Formula, Symmetry, Functional, Effective hole mass [m_e]
HgGa2Se2, P-6m2, ML-r²SCAN+rVV10, 0.4
ordered LuAgSe0.5S1.5, Cm, ML-r2SCAN, 0.6
Ca2NiTeO6, C2/m, ML-r²SCAN+U, 2.0
Sn12H28O4P2TeS4, P-1, ML-r²SCAN+rVV10, 3.1
KAlZr2O6, C2/c, ML-r2SCAN, 4
Zn8(TeO)(O2)7, R3, ML-r2SCAN, 2.6
Cs(HBr)(H2AsO4), Pbca, ML-r2SCAN, 16
Sr3Er2O5Br2, I4/mmm, ML-r2SCAN, 1.8